Output of a DFT surrogate (not simulated directly).

According to ML-r2SCANh, Ag$_2$BeSnSe$_4$ in I-4 has a formation energy of -0.49 eV per atom. According to ML-r²SCAN, MgFe$_2$Cu$_4$Mo$_3$O$_9$ in P2$_1$ has a formation energy of -1.44 eV per atom.